# Surrogate-model predictions for real and hypothetical materials

1. cubic CaSe (#225), (211)-oriented surface, from the bulk band edges: ML-r2SCAN+rVV10 IP 4.99 eV
2. trigonal Y₂O₂(PbN₂) (#164), (0001)-oriented surface, from the bulk band edges: ML-HSE06 hybrid DFT IP 6.07 eV
3. CuSnB6 (Cmce), (010) surface, from the bulk band edges: ML-r2SCAN meta-GGA IP 5.05 eV
4. monoclinic Al₃O₃(BO₃) (#6), (111)-oriented surface, from the bulk band edges: ML-r2SCAN meta-GGA IP 7.81 eV
5. SrCo(TeO3)2 (P-1), (1-11) surface, from the bulk band edges: ML-r2SCAN+U IP 5.77 eV
6. orthorhombic BaLaAgSe₃ (#63), (130)-oriented surface, from the bulk band edges: ML-HSE06 hybrid DFT IP 4.75 eV
7. BaP2 (P21/c), (010) surface, from the bulk band edges: ML-HSE06 hybrid DFT IP 3.07 eV
8. C5H6N4O4 (P21/c), (011) surface, from the bulk band edges: ML-r2SCAN meta-GGA IP 6.57 eV
9. monoclinic Rb₂NaMnF₆ (#12), (100)-oriented surface, from the bulk band edges: ML-HSE06 hybrid DFT IP 6.00 eV
10. orthorhombic RbAlVF₆ (#74), (121)-oriented surface, from the bulk band edges: ML-HSE06 hybrid DFT IP 4.64 eV
11. rhombohedral YAlO₃ (#167), (10-14)-oriented surface, from the bulk band edges: ML-r2SCAN meta-GGA IP 7.24 eV
12. Co10SnGe2O16 (R-3m), (10-11) surface, from the bulk band edges: ML-HSE06 hybrid DFT IP 5.81 eV
13. hexagonal Rb₂Si₄O₉ (#189), (10-10)-oriented surface, from the bulk band edges: ML-HSE06 hybrid DFT IP 7.09 eV
14. triclinic Si₂O₃H₂ (#2), (001)-oriented surface, from the bulk band edges: ML-r2SCAN+rVV10 IP 7.37 eV
15. monoclinic Cs₃PuBr₆ (#14), (101)-oriented surface, from the bulk band edges: ML-r2SCAN+U+rVV10 IP 5.28 eV
16. AgScSb2S6 (P-31c), (0001) surface, from the bulk band edges: ML-r2SCAN+rVV10 IP 5.61 eV
17. tetragonal Ag₅ScIn₄S₁₀ (#122), (102)-oriented surface, from the bulk band edges: ML-HSE06 hybrid DFT IP 6.45 eV
18. tetragonal Na₂ZnTa₂O₇ (#113), (100)-oriented surface, from the bulk band edges: ML-HSE06 hybrid DFT IP 6.68 eV
19. monoclinic PdIr₂F₁₀ (#15), (010)-oriented surface, from the bulk band edges: ML-r2SCAN meta-GGA IP 7.92 eV
20. orthorhombic Ba₂VN₃ (#64), (100)-oriented surface, from the bulk band edges: ML-r2SCAN meta-GGA IP 2.12 eV
21. trigonal Ce₂N₂Se (#164), (10-10)-oriented surface, from the bulk band edges: ML-HSE06 hybrid DFT IP 5.87 eV
22. triclinic C₁₂H₁₂CdI₂N₆ (#2), (11-1)-oriented surface, from the bulk band edges: ML-HSE06 hybrid DFT IP 6.18 eV
23. hexagonal TiS₂ (#194), (10-12)-oriented surface, from the bulk band edges: ML-r2SCAN+rVV10 IP 6.06 eV
24. AgIn3Se5 (P1), (101) surface, from the bulk band edges: ML-HSE06 hybrid DFT IP 6.17 eV
25. monoclinic CaZn₂O₄ (#6), (100)-oriented surface, from the bulk band edges: ML-HSE06 hybrid DFT IP 5.86 eV
26. monoclinic La₂IrAlO₆ (#14), (10-2)-oriented surface, from the bulk band edges: ML-r2SCAN+U IP 4.04 eV
27. tetragonal CaMnF₄ (#140), (101)-oriented surface, from the bulk band edges: ML-r2SCAN+U IP 6.20 eV
28. tetragonal KBr₂F (#123), (102)-oriented surface, from the bulk band edges: ML-HSE06 hybrid DFT IP 6.81 eV
29. rhombohedral Ca₂Pb₃O₈ (#166), (0001)-oriented surface, from the bulk band edges: ML-HSE06 hybrid DFT IP 5.75 eV
30. monoclinic Mg₃Se₄O₁₀Cl₂ (#12), (021)-oriented surface, from the bulk band edges: ML-r2SCAN+U IP 7.30 eV
31. monoclinic CuTi(PO₄)₂ (#11), (10-1)-oriented surface, from the bulk band edges: ML-r2SCAN meta-GGA IP 7.68 eV
32. tetragonal LaTeBr (#129), (001)-oriented surface, from the bulk band edges: ML-HSE06 hybrid DFT IP 6.07 eV